Output of a DFT surrogate for known or invented materials

(NH4)2V3O8 [P4bm]
functional: ML-r2SCAN+U+rVV10
energy distance to the next-lowest conduction band with the same spin orientation: 0.01 eV

TlInSnF6 [P312]
functional: ML-r2SCAN + spin-orbit coupling
valence-band spin splitting: 1.51 meV